Calculated results with some random noise added

{"compound": "α-Al2O3", "system": "titanium replacing an aluminum atom next to interstitial hydrogen", "method": "approximate HSE06", "0/-1 charge-state transition energy above the VBM [eV]": 5.56}
{"compound": "α-quartz SiO2", "system": "C_O-Na_i pair", "method": "approximate HSE06", "ε(0/-1) referenced to the valence band edge [eV]": 4.15}
{"compound": "Hf0.5Zr0.5O2 in hafnia's polar orthorhombic form, with Hf and Zr in alternate (001) planes", "system": "N on O's site", "method": "approximate HSE06", "remark": "the host may rearrange around N_O(+5); N_O(+5) may not be converged", "(+5/+3) level measured from the valence band maximum [eV]": 1.25}
{"compound": "β-Si3N4", "system": "O interstitial adjacent to the V_Si defect", "method": "approximate HSE06", "remark": "v_Si–O_i(-1) can rearrange into a lower defect; v_Si–O_i(-2) can rearrange into a lower defect; v_Si–O_i can rearrange into a lower defect", "transition level above valence band (-1/-2) [eV]": 2.24}
{"compound": "monoclinic HfO2", "system": "complex of a single S atom replacing O and an extra O atom between lattice sites at nearest-neighbour separation", "method": "approximate HSE06", "remark": "S_O–O_i(+6) has rearranged away from the named sites; S_O–O_i(+6) may not be converged; S_O–O_i(+4) has rearranged away from the named sites", "ε(+6/+4) above the valence band maximum [eV]": 0.76}
{"compound": "cubic In2O3", "system": "interstitial F next to interstitial F", "method": "approximate HSE06", "remark": "F_i–F_i can rearrange into a lower defect", "(-1/-2) level measured from the valence band maximum [eV]": 1.14}
{"compound": "4H-SiC", "system": "Si_C-V_C complex", "method": "approximate HSE06", "remark": "Si_C–v_C(-2) can rearrange into a lower defect; Si_C–v_C can rearrange into a lower defect", "-1/-2 charge-state transition energy above the VBM [eV]": 3.27}
{"compound": "Si2N2O", "space_group": "Cmc21", "system": "B on Si's site", "method": "approximate HSE06", "ε(+1/0) above the valence band maximum [eV]": 0.21}
{"compound": "wurtzite ZnO", "system": "vacancy on the Zn sublattice adjacent to S occupying one O site", "method": "approximate HSE06", "remark": "S_O–v_Zn can rearrange into a lower defect", "transition level above valence band (+1/0) [eV]": 0.83}
{"compound": "monoclinic Ga2O3", "system": "substitutional indium on the gallium sublattice paired with titanium in place of one gallium atom", "method": "approximate HSE06", "ε(+1/0) above the valence band maximum [eV]": 3.56}
{"compound": "h-BN", "space_group": "P63/mmc", "system": "B_N-Be_B complex", "method": "approximate HSE06", "remark": "B_N–Be_B(+3) may not be converged; B_N–Be_B(+1) may not be converged", "transition level above valence band (+3/+1) [eV]": 1.2}
{"compound": "hafnon, HfSiO4", "system": "first-neighbour pair formed by the H_i defect and a single O vacancy", "method": "approximate HSE06", "transition level above valence band (-2/-3) [eV]": 6.23}
{"compound": "wurtzite GaN", "system": "nearest-neighbor pair of an In_Ga substitution and iron in place of one gallium atom", "method": "approximate HSE06", "location of ε(0/-1) above the valence band edge [eV]": 2.75}
{"compound": "zinc-blende InP", "space_group": "F-43m", "system": "interstitial H atom directly beside S at a site normally held by P", "method": "approximate HSE06", "energy of the +2/0 transition above the valence band top [eV]": 0.67}
{"compound": "zinc-blende GaP", "system": "O on P's site next to Zn on Ga's site", "method": "approximate HSE06", "transition level above valence band (0/-2) [eV]": 1.9}